Surrogate-model predictions

{"formula": "hexagonal La2O3", "case": "substitutional Ta on the La site and the O monovacancy side by side", "xc": "ML-predicted HSE06", "remark": "shallow levels aren't counted", "-3/-4 charge-state transition energy above the VBM [eV]": 5.1}
{"formula": "wurtzite AlN", "case": "nearest-neighbor pair of Sn at an Al site and a Ca_Al substitution", "xc": "estimated HSE06", "remark": "shallow levels aren't counted", "transition level above valence band (+1/0) [eV]": 0.66}
{"formula": "zinc-blende GaAs", "case": "Sb on Ga's site next to interstitial Li", "xc": "estimated HSE06", "remark": "shallow levels aren't counted", "transition level above valence band (+3/+1) [eV]": 1.04}
{"formula": "4H-SiC", "case": "Se on C's site next to interstitial H", "xc": "surrogate HSE06", "remark": "shallow levels aren't counted", "+3/+1 level relative to the VBM [eV]": 0.58}
{"formula": "m-HfO2", "case": "Be_Hf-Si_Hf complex", "xc": "surrogate HSE06", "remark": "shallow levels aren't counted", "thermodynamic +1/0 level above the valence band [eV]": 0.76}
{"formula": "rutile TiO2", "case": "Sc_Ti substitutional defect adjacent to the Ag-on-Ti substitution", "xc": "surrogate HSE06", "remark": "shallow levels aren't counted", "transition level above valence band (0/-1) [eV]": 0.48}
{"formula": "2H-MoS2", "sg": "P63/mmc", "case": "F_S substitution next to Si at a Mo site", "xc": "ML-predicted HSE06", "remark": "shallow levels aren't counted", "thermodynamic 0/-1 level above the valence band [eV]": 0.34}
{"formula": "monoclinic ZrO2", "case": "Si on O's site next to interstitial O", "xc": "ML-predicted HSE06", "remark": "shallow levels aren't counted", "energy of the +6/+4 transition above the valence band top [eV]": 1.03}
{"formula": "bulk hexagonal BN", "case": "B on N's site next to I on N's site", "xc": "ML-HSE06", "remark": "shallow levels aren't counted", "+1/0 level, VBM-referenced [eV]": 3.07}
{"formula": "alpha-GaN", "case": "C substituting for Ga and one C atom in an interstitial position side by side", "xc": "estimated HSE06", "remark": "shallow levels aren't counted", "E(0/-1) − E_VBM [eV]": 3.17}
{"formula": "C", "sg": "Fd-3m", "case": "Ge on C's site next to interstitial Co", "xc": "surrogate HSE06", "remark": "shallow levels aren't counted", "transition level for 0/-1 relative to the VBM [eV]": 4.41}
{"formula": "cubic CeO2", "case": "Li on Ce's site next to a vacancy of O", "xc": "ML-predicted HSE06", "remark": "shallow levels aren't counted", "thermodynamic charge transition level (+2/+1) from the valence band [eV]": 0.84}
{"formula": "quartz (SiO2)", "sg": "P3221", "case": "extra Si atom between lattice sites and the Hf-on-Si substitution on neighbouring sites", "xc": "ML-estimated HSE06", "remark": "shallow levels aren't counted", "ε(+2/+1) referenced to the valence band edge [eV]": 4.15}
{"formula": "fluorite CaF2", "case": "Si_Ca-Ti_Ca pair", "xc": "ML-HSE06", "remark": "shallow levels aren't counted", "thermodynamic charge transition level (+4/+3) from the valence band [eV]": 3.67}
{"formula": "2H-WSe2", "sg": "P63/mmc", "case": "F interstitial paired with an extra, interstitial Fe atom", "xc": "ML-predicted HSE06", "remark": "shallow levels aren't counted", "transition level above valence band (+1/0) [eV]": 0.81}
{"formula": "β-Ga2O3", "case": "Be at a site normally held by Ga paired with the Y_Ga substitutional defect at nearest-neighbour distance", "xc": "ML-estimated HSE06", "remark": "shallow levels aren't counted", "ε(+1/0) referenced to the valence band edge [eV]": 0.7}